# Output of a DFT surrogate for known or invented materials

La7Zr7Zn15Ga7Fe [Cmc21, orthorhombic]
functional: ML-DFT (r2SCAN)
shear modulus: 45 GPa

Na3Tl9F32 [P-1, triclinic], (2 0 -1)-oriented surface, from the bulk band edges
functional: ML-r2SCAN+rVV10
ionization energy: 9.9 eV

Dy2Zr2O7 [Fd-3m, cubic]
functional: ML-hybrid DFT (HSE06)
remark: 4f levels left out
predicted band gap: 4.5 eV

NiTiTe3S12 [P213]
functional: ML-hybrid DFT (HSE06)
predicted band gap: 1.7 eV

V3TlN [Pm-3m], (111) surface
functional: ML-DFT (LDA)
work function: 4.8 eV

Hf2AlN [P63/mmc, hexagonal], Al–Hf antisite pair, charge: 0
functional: ML-DFT (r2SCAN)
energy to exchange two nearby atoms: 3.2 eV

PtBiGe [P213, cubic]
functional: ML-r2SCAN+rVV10
energy of formation: -0.2 eV/atom

Ir2ZrSn [Fm-3m], Sn and Zr on each other's sites, charge: 0
functional: ML-DFT (r2SCAN)
energy to exchange two nearby atoms: 0.8 eV

Ru2Si on GaN(0001)
functional: ML-r2SCAN with HSE06 band edges
remark: this method failed a lab check
electron barrier: 1.2 eV

Bi7Ni4AsO24 [Cmme, orthorhombic]
functional: ML-r2SCAN+U
predicted band gap: 0.0 eV

CuAu(101) on SrF2(110) (fluorite structure)
functional: ML-r2SCAN+rVV10 with HSE06 band edges
electron barrier: 4.4 eV

Pt3Sn(111)/Pt2Si(112)
functional: ML-r2SCAN+rVV10
remark: this method failed a lab check
work of separation: 3.0 J/m²

ScRe2 on Si(110)
functional: ML-r2SCAN with HSE06 band edges
remark: this method failed a lab check
electron barrier: 0.3 eV

AlZn gate electrode on Al2O3
functional: ML-DFT (r2SCAN)
remark: a learned potential made the glass; this method failed a lab check
effective work function: 3.7 eV

BaGaAuSe4 [Cccm, orthorhombic], interstitial Ga
functional: ML-DD-RSH-CAM
remark: further charges may be stable
transition level above valence band (0/-1): 1.8 eV

Ga3Cu on amorphous ZrO2
functional: ML-DFT (r2SCAN)
remark: a learned potential made the glass
unrelaxed work of separation: 0.7 J/m²

amorphous Si83Mg17 oxynitride with 14% N
functional: an ML model of a learned potential
density: 2.4 g/cm³

amorphous lanthanum silicon zirconium oxide (La0.58Si0.28Zr0.14O1.71)
functional: ML-r2SCAN with HSE06's shift
remark: a learned potential made the glass; this method failed a lab check
predicted Tauc gap: 5.6 eV

F-43m NbFeSb(110) on Cmcm YSi(010)
functional: ML-r2SCAN+rVV10
remark: this method failed a lab check
work of separation: 2.4 J/m²

cubic CsPbCl3(110) covered by rutile RuO2(100)
functional: ML-r2SCAN+rVV10 with HSE06 band edges
remark: this method failed a lab check
electron barrier: 1.3 eV

NaYP2O7 [P21/c, monoclinic]
functional: ML-DFT (r2SCAN)
hole mass: 8 m_e

MgCd3Se4 [P-43m, cubic], In-on-Cd substitution
functional: ML-r2SCAN+rVV10 with HSE06 band edges
remark: further charges may be stable
transition level above valence band (+1/0): 2.0 eV

Mg5Zn4O9 [Cmc21, orthorhombic]
functional: ML-r2SCAN, quasi-harmonic to first order
mean linear thermal expansion at 300 K by r2SCAN: 4 10⁻⁶/K

Ca on GaN(10-10)
functional: ML-DFT (r2SCAN)
interface energy: -0.4 J/m²